Machine-learning estimates, not calculations

* 4H-carborundum, Cl_Si-Liᵢ associate: surrogate HSE06 (remark: shallow levels aren't counted) (0/1+) level relative to the valence band maximum 1.81 eV
* C (carbon) [Fd3̄m, #227], N_C-Coᵢ associate: ML-predicted HSE06 (remark: shallow levels aren't counted) (1-/0) level relative to the valence band maximum 5.11 eV
* β-gallium sesquioxide, Mn_Ga-S_O associate: ML-predicted HSE06 (remark: shallow levels aren't counted) (4+/5+) level relative to the valence band maximum 0.55 eV
* α-quartz SiO2 [P3221], C on O's site next to interstitial Cr: surrogate HSE06 (remark: shallow levels aren't counted) (1+/2+) level relative to the valence band maximum 1.62 eV
* rhombohedral LaAlO3 [R-3c], Mo on Al's site next to interstitial vanadium (V, which isn't a vacancy): ML-estimated HSE06 (remark: shallow levels aren't counted) (2-/1-) level relative to the valence band maximum 5.14 eV
* monoclinic hafnium(IV) oxide, interstitial H atom adjacent to an interstitial vanadium atom: estimated HSE06 (remark: shallow levels aren't counted) (2-/1-) level relative to the valence band maximum 5.22 eV
* InGaZnO₄ (indium gallium zinc oxide) [P2/m, #10], P_In-Crᵢ associate, ordered alloy phase: estimated HSE06 (remark: shallow levels aren't counted) (4+/5+) level relative to the valence band maximum 0.9 eV
* HfSiO₄ (hafnium(IV) silicate) [I4₁/amd, #141], Te_O-Ti_Hf associate: estimated HSE06 (remark: shallow levels aren't counted) (1-/0) level relative to the valence band maximum 3.95 eV
* diamond cubic elemental silicon [Fd3̄m, #227], interstitial Li atom adjacent to an interstitial vanadium atom: estimated HSE06 (remark: shallow levels aren't counted) (1+/2+) level relative to the valence band maximum 0.53 eV
* rutile GeO2 [P42/mnm], N on O's site next to interstitial C: estimated HSE06 (remark: shallow levels aren't counted) (1+/3+) level relative to the valence band maximum 1.81 eV
* bixbyite diindium trioxide, Ca_In-Si_In associate: ML-HSE06 (remark: shallow levels aren't counted) (0/1+) level relative to the valence band maximum 0.7 eV
* ZB gallium monoarsenide, Cl_As-Ga_As associate: surrogate HSE06 (remark: shallow levels aren't counted) (0/1+) level relative to the valence band maximum 0.24 eV
* hexagonal lanthanum sesquioxide [P3̄m1, #164], Cu_La-V_O associate: estimated HSE06 (remark: shallow levels aren't counted) (0/1+) level relative to the valence band maximum 1.66 eV
* sapphire (aluminum(III) oxide), C_O-Fe_Al associate: ML-predicted HSE06 (remark: shallow levels aren't counted) (3+/5+) level relative to the valence band maximum 1.23 eV
* wurtzite AlN [P63mc], Mn on Al's site next to Si on Al's site: ML-HSE06 (remark: shallow levels aren't counted) (1+/2+) level relative to the valence band maximum 0.78 eV
* zinc-blende GaP [F-43m], In on Ga's site next to interstitial H: ML-predicted HSE06 (remark: shallow levels aren't counted) (1-/1+) level relative to the valence band maximum 1.29 eV
* 2H-moly disulfide, Mg_Mo-Hᵢ associate: ML-estimated HSE06 (remark: shallow levels aren't counted) (1-/0) level relative to the valence band maximum 0.16 eV
* rutile SnO2 [P42/mnm], Zn on Sn's site next to interstitial F: ML-HSE06 (remark: shallow levels aren't counted) (1+/2+) level relative to the valence band maximum 0.03 eV
* cubic yttrium sesquioxide [Ia3̄, #206], Ca_Y-Sn_Y associate: estimated HSE06 (remark: shallow levels aren't counted) (0/1+) level relative to the valence band maximum 0.56 eV
* anatase titanium(IV) oxide [I4₁/amd, #141], C_O-Y_Ti associate: estimated HSE06 (remark: shallow levels aren't counted) (3-/2-) level relative to the valence band maximum 3.55 eV
* Cu2O [Pn-3m], F on O's site next to N on O's site: surrogate HSE06 (remark: shallow levels aren't counted) (0/1+) level relative to the valence band maximum 0.22 eV
* monoclinic zirconium(IV) oxide, In_Zr-Ta_Zr associate: estimated HSE06 (remark: shallow levels aren't counted) (1-/0) level relative to the valence band maximum 4.79 eV
* alpha-germanium, F_Ge-Niᵢ associate: ML-HSE06 (remark: shallow levels aren't counted) (0/1+) level relative to the valence band maximum 0.33 eV
* ordered Hf₀.₅Zr₀.₅O₂ [Pc, #7], As_Hf-Ga_O associate, ordered alloy phase: surrogate HSE06 (remark: shallow levels aren't counted) (2+/4+) level relative to the valence band maximum 2.53 eV